None of the values below was calculated or measured; each is a machine-learned estimate of what the named method would yield. Some random noise has been added.

We consider Ni(111) on lithium niobate-type LiTaO3(11-20) with H at a dose of 1.1e15 cm^-2 between them (remark: not checked against measurements), for which the ML-predicted r2SCAN meta-GGA relaxed adhesion energy (work per area to split the interface, minimized over which surface keeps the impurity) is 0.4 J/m².
Modelling interstitial Cu next to interstitial Pt in diamond cubic Si (Fd-3m) with ML-predicted HSE06 hybrid DFT, one finds that the binding energy (neutral pair from neutral constituents, positive means attraction) is about 0.7 eV.
For an extra Pt atom between lattice sites at the junction of PdGe (MnP type) and Ge(111) (remark: an idealized interface), the minimum segregation energy (interface minus semiconductor interior, at the most favourable site) expected from ML-predicted r2SCAN meta-GGA is -1.7 eV.
For an extra F atom between lattice sites held at the CV cluster in diamond cubic Si (Fd-3m), we find the ML-predicted HSE06 hybrid DFT trap binding energy (last interstitial only, all species neutral, positive if trapped) to be 2.89 eV.
Using ML-predicted HSE06 hybrid DFT, we find that the binding energy (positive if they attract) (between neutral defects) for the Hf_i–Ta_i pair in h-BN (P63/mmc) is about 2.15 eV.
